Surrogate-model predictions for known or invented materials

ML-r2SCAN+rVV10 gives C19H11NO2RuS in P-1 an effective mass of electrons of 7.3 m0.
ML-r2SCAN with HSE06 band edges gives Se on Zn's site in Y2ZnSe4 in Pnma (remark: further charges may be stable) a (+/0) donor level above the valence band of 0.66 eV.
ML-DFT (r2SCAN) gives the Be–Pd antisite pair in tetragonal PdBe12 in #139 (charge: 0) a formation energy of a close antisite pair of 1.56 eV.
ML-r2SCAN and r2SCAN+rVV10 gives monoclinic La3Al10InTe21 in #8 a static dielectric constant κ of 12.3.
ML-DFT (r2SCAN) gives trigonal V5N3 in #165 a predicted band gap E_g of 0.00 eV.
ML-r2SCAN+rVV10 gives orthorhombic Zr3TiN5 in #63 a shear elastic modulus of 150 GPa.
ML-r2SCAN+rVV10 gives the (001) surface of CuTeSI in P21/c a γ_surf of 0.17 J/m^2.
ML-DFT (r2SCAN) gives LiLuAg2Pd7O11 in R3 a predicted band gap E_g of 0.00 eV.